Sr2ZrIrO6 in Fm-3m | ML-r2SCAN | optical reflectivity R at 450 nm: 17.7 %
ScMn4Zn in F-43m | ML-r2SCAN | optical reflectivity R at 450 nm: 52.2 %
TiNb2Mo5 in I4/mmm | ML-r2SCAN | optical reflectivity R at 450 nm: 57.6 %
Ag2Pd4Zn2B in P4/mbm | ML-r2SCAN | optical reflectivity R at 450 nm: 53.2 %
Al12NiGe4Rh3 in Imm2 | ML-r2SCAN | optical reflectivity R at 450 nm: 51.2 %
HfTiIr in Amm2 | ML-r2SCAN | optical reflectivity R at 450 nm: 52.5 %
Ca6Cu2Si7 in C2/m | ML-r2SCAN | optical reflectivity R at 450 nm: 42.3 %
Nb2BN in Cmcm | ML-r2SCAN | optical reflectivity R at 450 nm: 48.9 %
Zr2Pt2Si in C2/c | ML-r2SCAN | optical reflectivity R at 450 nm: 46.0 %
Sr4ZnGa3 in P-3m1 | ML-r2SCAN | optical reflectivity R at 450 nm: 50.1 %
Mg6RhAg in I4/mmm | ML-r2SCAN | optical reflectivity R at 450 nm: 70.9 %
Ba2MgGaO6 in Fm-3m | ML-r2SCAN+U | optical reflectivity R at 450 nm: 5.9 %
LaSc3S4 in Cmmm | ML-r2SCAN | optical reflectivity R at 450 nm: 16.9 %
La16Sc2Ag3Ir8Pd5 in P321 | ML-r2SCAN | optical reflectivity R at 450 nm: 46.0 %
YNi2Al in P63/mmc | ML-r2SCAN | optical reflectivity R at 450 nm: 49.2 %
Ta2Pd4Pt in P312 | ML-r2SCAN | optical reflectivity R at 450 nm: 52.6 %
In9Mo4O3 in P63/mmc | ML-r2SCAN | optical reflectivity R at 450 nm: 54.4 %
V2MoAl in Imm2 | ML-r2SCAN | optical reflectivity R at 450 nm: 56.5 %
Sc2CuNi in Fm-3m | ML-r2SCAN | optical reflectivity R at 450 nm: 36.2 %
Ca2Hf3ScAg3Au3 in R3m | ML-r2SCAN | optical reflectivity R at 450 nm: 43.7 %
Ca3Pd4Al4 in C2/m | ML-r2SCAN | optical reflectivity R at 450 nm: 51.2 %
Sr2Au in Cmmm | ML-r2SCAN | optical reflectivity R at 450 nm: 61.1 %
Y3Mg13 in Amm2 | ML-r2SCAN | optical reflectivity R at 450 nm: 65.8 %
AuRh4Si2Sn in R-3m | ML-r2SCAN | optical reflectivity R at 450 nm: 45.4 %
SrFeP6 in C2/m | ML-r2SCAN+U | optical reflectivity R at 450 nm: 42.2 %
Zr2TiNb43In2 in Pm | ML-r2SCAN | optical reflectivity R at 450 nm: 53.8 %
La6Sb5Ti in P1 | ML-r2SCAN+rVV10 | optical reflectivity R at 450 nm: 38.6 %
Sc3In3Al in C2/m | ML-r2SCAN | optical reflectivity R at 450 nm: 48.0 %
ZrPd2Ga in I4mm | ML-r2SCAN | optical reflectivity R at 450 nm: 47.0 %
BaPd2Ga3 in Cmcm | ML-r2SCAN | optical reflectivity R at 450 nm: 49.7 %
LaMn2ZnGe in P4/m | ML-r2SCAN | optical reflectivity R at 450 nm: 49.3 %
MgMn6B3 in Cm | ML-r2SCAN | optical reflectivity R at 450 nm: 51.0 %